| compound | functional | remark | Schottky barrier Φ_n [eV] |
|---|---|---|---|
| monolayer ZrNCl on Ti3C2Cl2 | ML-r2SCAN+rVV10 with HSE06 band edges | this method failed a lab check | 0.25 |
| monolayer WSSe (Se side down) on Al(100) | ML-r2SCAN+rVV10 with HSE06 band edges | this method failed a lab check | 1.07 |
| Sn(101)/TiS₃ monolayer | ML-r2SCAN+rVV10 with HSE06 band edges | this method failed a lab check | 0.22 |
| Cd(101̄0)/ZrS₃ monolayer | ML-r2SCAN+rVV10 with HSE06 band edges | this method failed a lab check | 0.05 |
| NiTe₂/h-BN monolayer | ML-r2SCAN+rVV10 with HSE06 band edges | this method failed a lab check | 3.41 |
| CoSi₂(111)/arsenene monolayer | ML-r2SCAN+rVV10 with HSE06 band edges | this method failed a lab check | 0.83 |
| Ir(100)/GeS monolayer | ML-r2SCAN+rVV10 with HSE06 band edges | this method failed a lab check | 0.86 |
| monolayer ZrNCl on IrTe2 | ML-r2SCAN+rVV10 with HSE06 band edges | this method failed a lab check | 0.45 |
| Pb(100)/Bi₂Te₃ monolayer | ML-r2SCAN+rVV10 with HSE06 band edges | this method failed a lab check | -0.73 |
| Au(111)/HfSe₂ monolayer | ML-r2SCAN+rVV10 with HSE06 band edges | this method failed a lab check | 0.25 |
| Co(0001)/antimonene monolayer | ML-r2SCAN+rVV10 with HSE06 band edges | this method failed a lab check | 0.79 |
| Ta(111)/BiOCl monolayer | ML-r2SCAN+rVV10 with HSE06 band edges | this method failed a lab check | -0.59 |
| Sc(0001)/BiOCl monolayer | ML-r2SCAN+rVV10 with HSE06 band edges | this method failed a lab check | 0.40 |
| Ti(0001)/HfS₂ monolayer | ML-r2SCAN+rVV10 with HSE06 band edges | this method failed a lab check | 0.56 |
| MoSi₂(110)/BiOCl monolayer | ML-r2SCAN+rVV10 with HSE06 band edges | this method failed a lab check | -0.45 |
| monolayer PtS2 on NbC(100) | ML-r2SCAN+rVV10 with HSE06 band edges | this method failed a lab check | 0.70 |